Machine-learning estimates, not calculations

{"formula": "Zr-terminated ZrB2(0001) with an Os(0001) overlayer", "xc": "ML-r2SCAN+rVV10", "remark": "this method has passed no lab check, and failed one on pairs that react", "work of separation [J/m^2]": 5.55}